crystal	symmetry	case	functional	remark	result
orthorhombic Ag3AsSe4	Pmn21	Ho substitutional on Ag	an ML model of the study of a defect (r2SCAN+rVV10, against HSE06's band edges)	further charges may be stable	formation energy of the defect with the Fermi level at mid-gap, under growth conditions that favour it 1.8 eV
Ta₉VO₂₅(110) surface	I4̄	from the bulk band edges	ML-r2SCAN meta-GGA	-	ionisation energy 8.2 eV
Ca₃Ir₂(022̄1) surface	R3̄	-	ML-r2SCAN meta-GGA	-	surface energy γ 0.8 J/m2
amorphous Si55Sc32La13 oxide	-	-	an ML model of a learned potential	-	mass per unit volume 3.3 g/cm³
amorphous SiO₂/HfO₂ with a mixed-oxide dipole layer (75% Sn, 25% Ga)	-	-	ML-r2SCAN meta-GGA	a learned potential made the glass; this method failed a lab check; the HfO2 is largely crystalline	threshold voltage shift 0.02 V
BiMoO4	Fd-3m	-	ML-r2SCAN meta-GGA	-	estimated bandgap energy 0.0 eV
CdHfO₃ (cadmium hafnate)	R3̄	-	ML-r2SCAN meta-GGA	-	r2SCAN-calculated ε_inf 4.3
GaN with a Si₂Sc₂O₇ overlayer	-	-	ML-r2SCAN with hybrid band edges	a learned potential made the glass; this method failed a lab check	electron injection barrier 3.0 eV
junction between BiLuO₃ and PbTiO₃ (substrate: SrZrO₃(001))	-	-	an ML model of a dielectric-dependent hybrid + SOC	this method failed a lab check	hole barrier from the first layer into the second layer -0.1 eV
Ge₄Bi	P2₁3	-	ML-r2SCAN, quasi-harmonic to first order	-	mean linear thermal expansion coefficient at 300 K from r2SCAN 13 ppm/°C
Ca₃AgZn(201̄) surface	P2₁/m	-	ML-RPBE	-	OH adsorption energy (RPBE) -2.1 eV
YFeRh₄In₂(100) surface	P4/mmm	-	ML-r2SCAN meta-GGA	-	work function φ 4.1 eV
VAg3W3O13	C2	-	ML-r2SCAN meta-GGA	without LO-TO splitting	ω_max(Γ) 957 cm^-1
BaPd₂Sn₂(102) surface	I4/mmm	-	ML-r2SCAN meta-GGA	-	work function φ 3.3 eV
Tl in Ti at 650 K	-	-	ML-r2SCAN meta-GGA	-	GB segregation free energy -0.3 eV
In0.3125Ga0.6875As0.0625Sb0.9375/In0.1875Al0.8125As0.8125Sb0.1875 on Al0.875Ga0.125Sb(001)	-	-	ML-HSE06 + SOC	this method failed a lab check	hole barrier from the first layer into the second layer 0.6 eV
Hf₁₈H₂₀CuN₄O₆	P1̄	-	ML-r2SCAN+rVV10	-	shear elastic modulus 67 GPa
ScMg₂Ni(102) surface	I4/mmm	-	ML-r2SCAN meta-GGA	-	work function φ 3.5 eV
ML WSe₂/Sc (0001) interface	-	-	ML-r2SCAN+rVV10	-	work of adhesion W_adh for rigid separation 1.8 J/m2
Sc₄NCl₆(110) surface	Pbam	-	ML-r2SCAN+rVV10	-	work function φ 3.7 eV
MnCrSeO6	P21212	at 300 K	ML-r2SCAN+U	-	κL (isotopically pure) 2.9 W m⁻¹ K⁻¹
non-crystalline Al₂₁.₃Si₁₈.₉O₄₀.₁N₁₉.₇	-	-	ML-r2SCAN meta-GGA	a learned potential made the glass	formation energy per atom -2.3 eV per atom
Y₃AlGa₂O₉	Imma	-	ML-r2SCAN meta-GGA	-	optical permittivity ε_opt 4.0
Fm-3m Au(110) on P4/nmm PbClF(001)	-	-	ML-r2SCAN+rVV10	this method failed a lab check	work of separation (WoS) 0.5 J/m2